At the ML-r2SCAN level, a (001)-oriented surface of Mo₂NiRh₆ [No. 12] shows a surface energy of 2.43 J/m².
According to ML-r2SCAN, Cd₂Se₂Sn₃Te₇Zn₄ [No. 46] has a bulk modulus of 39.8 GPa.
At the ML model of a dielectric-dependent hybrid with spin–orbit coupling level, La0.5Y0.5AlO3/BaZr0.5Ti0.5O3 on YInO3(001) (remark: this method failed a lab check) shows a hole barrier from the first layer into the second of 0.00 eV.
At the ML-r2SCAN with HSE06 band edges level, a Pr_Tb center in M-O₄TaTb (in the growth environment that most promotes this defect) (remark: further charges may be stable) shows a formation energy with Fermi level in mid gap of 0.17 eV.
At the ML-HSE06 level, a (111)-oriented surface of Ba₂Sn [No. 225] (from the bulk band edges) shows an ionization energy of 2.29 eV.
At the ML-r2SCAN+rVV10 level, C₁₃H₁₆N₄O₅ [No. 9] shows a shear modulus of 6.2 GPa.
At the ML-r2SCAN level, O₆Sb₂SrZr [No. 176] shows an electronic permittivity by r2SCAN of 3.84.
At the ML-r2SCAN+rVV10 level, NiTe₆Ti₂ [No. 162] shows a plasma frequency of 2.62 eV.
According to ML-r2SCAN, Ag₇Cd₂₄InS₃₂ [No. 8] has a shear modulus of 13.3 GPa.
At the ML-HSE06 with spin–orbit coupling level, the ZnTe/Zn₀.₅₆₂₅Mg₀.₄₃₇₅S₀.₃₁₂₅Se₀.₅Te₀.₁₈₇₅ heterojunction grown on Zn₀.₈₇₅Cd₀.₁₂₅Se(001) (remark: this method failed a lab check) shows an electron barrier from the first layer into the second of -0.55 eV.
At the ML-r2SCAN level, C₆MgNaO₆ [No. 8] shows a shear modulus of 19.2 GPa.
At the ML-r2SCAN+U+rVV10 level, a (011)-oriented surface of KO₅PuRb₂ [No. 71] shows a surface energy of 0.48 J/m².